Estimated by a model fitted to DFT

Q: What does surrogate r2SCAN+rVV10 give for cubic ThN (110) on top of cubic TbHg (111)?
A: The interfacial work of separation is 2.52 J/m^2.

Task: estimate the surrogate r2SCAN+rVV10 result for monoclinic NbAs2 (10-1) on top of monoclinic Nb6C5 (110).
Answer: interfacial work of separation 2.65 J/m^2

Q: What does surrogate r2SCAN+rVV10 give for cubic Y2Ti2O7 (110) on top of cubic TiCoSb (110)?
A: The interfacial work of separation is 1.27 J/m^2.

Q: What does surrogate r2SCAN+rVV10 give for hexagonal V2AlC (0001) on top of tetragonal LuPO4 (110) (remark: this method failed a lab check: work of separation)?
A: The interfacial work of separation is 1.66 J/m^2.

Task: estimate the surrogate r2SCAN+rVV10 result for hexagonal LaCu2 (0001) on top of orthorhombic PdGe (011).
Answer: interfacial work of separation 2.36 J/m^2

Task: estimate the surrogate r2SCAN+rVV10 result for α-Ga (111) on top of monoclinic NdS2 (100) (remark: this method failed a lab check: work of separation).
Answer: interfacial work of separation 0.94 J/m^2

Q: What does surrogate r2SCAN+rVV10 give for orthorhombic ZrSi (001) on top of hexagonal ScB2 (11-20)?
A: The interfacial work of separation is 3.21 J/m^2.

Task: estimate the surrogate r2SCAN+rVV10 result for Fm-3m Co2MnSi(111) on Cmcm BaZnOS(110) (remark: this method failed a lab check: work of separation).
Answer: interfacial work of separation 2.11 J/m^2

Q: What does surrogate r2SCAN+rVV10 give for RuAl (110)/Nb2C (0001) (remark: this method has passed no lab check, and failed one on pairs that react)?
A: The interfacial work of separation is 5.04 J/m^2.

Task: estimate the surrogate r2SCAN+rVV10 result for cubic PrN (100) on top of monoclinic YNbO4 (010).
Answer: interfacial work of separation 1.11 J/m^2

Q: What does surrogate r2SCAN+rVV10 give for K (110)/baddeleyite-type ZrO2 (−111) (remark: this method failed a lab check: a work of adhesion's change between two substrates)?
A: The interfacial work of separation is 0.56 J/m^2.

Q: What does surrogate r2SCAN+rVV10 give for fcc Au (111) on top of wolframite-type NiWO4 (120) (remark: this method failed a lab check: work of separation)?
A: The interfacial work of separation is 0.71 J/m^2.

Task: estimate the surrogate r2SCAN+rVV10 result for rhombohedral HgIn (01-12) on top of hexagonal Sr (0001).
Answer: interfacial work of separation 1.64 J/m^2

Q: What does surrogate r2SCAN+rVV10 give for bcc Nb (111) on top of cubic TiN (100)?
A: The interfacial work of separation is 2.51 J/m^2.

Q: What does surrogate r2SCAN+rVV10 give for Pm-3m VIr3(110) on P63/mmc GaSe(0001) (remark: this method failed a lab check: work of separation)?
A: The interfacial work of separation is 1.32 J/m^2.

Task: estimate the surrogate r2SCAN+rVV10 result for P63/mmc Lu(10-11) on P-6m2 LiPd(10-11).
Answer: interfacial work of separation 2.72 J/m^2

Task: estimate the surrogate r2SCAN+rVV10 result for cubic BaMoO3 (110) on top of cubic SrF2 (110) (remark: this method failed a lab check: work of separation).
Answer: interfacial work of separation 0.87 J/m^2

Task: estimate the surrogate r2SCAN+rVV10 result for orthorhombic LaRh (010) on top of tetragonal HgCdTe2 (001) [zincblende (100)] (remark: this method failed a lab check: work of separation).
Answer: interfacial work of separation 1.63 J/m^2

Task: estimate the surrogate r2SCAN+rVV10 result for trigonal SiTe2 (01-11) on top of monoclinic CuAl (10-1).
Answer: interfacial work of separation 1.31 J/m^2

Task: estimate the surrogate r2SCAN+rVV10 result for hexagonal Ru (10-11) on top of rhombohedral Ge4As2Te7 (0001) (remark: this method failed a lab check: work of separation).
Answer: interfacial work of separation 2.09 J/m^2

Task: estimate the surrogate r2SCAN+rVV10 result for tetragonal CrO2 (100) on top of cubic CrN (100) (remark: this method failed a lab check: work of separation).
Answer: interfacial work of separation 1.83 J/m^2

Q: What does surrogate r2SCAN+rVV10 give for cubic PtAl (110) on top of hexagonal Zr5Si3 (10-10)?
A: The interfacial work of separation is 3.95 J/m^2.

Task: estimate the surrogate r2SCAN+rVV10 result for hexagonal Pd2Si (0001) on top of antifluorite Rh2P (111).
Answer: interfacial work of separation 3.26 J/m^2

Task: estimate the surrogate r2SCAN+rVV10 result for cubic CoAl (100) on top of orthorhombic Ir2Si (001).
Answer: interfacial work of separation 4.72 J/m^2